Surrogate-model predictions

ML-r2SCAN+rVV10 predicts that GdFeO3-type SrRuO₃(010) deposited on rhombohedral NaInS₂(101̄4) (remark: this method failed a lab check: work of separation) has a separation work of 1.74 J/m2.
ML-r2SCAN+rVV10 predicts that tetragonal TaO₂(100) deposited on rhombohedral BiI₃(0001) (remark: this method failed a lab check: work of separation) has a separation work of 0.22 J/m2.
ML-r2SCAN+rVV10 predicts that orthorhombic ScGe(010) deposited on α-CaF₂(111) (remark: this method failed a lab check: work of separation) has a separation work of 0.56 J/m2.
ML-r2SCAN+rVV10 predicts that hexagonal Mg(101̄1) deposited on orthorhombic LaScO₃(100) (remark: this method failed a lab check: work of separation) has a separation work of 1.03 J/m2.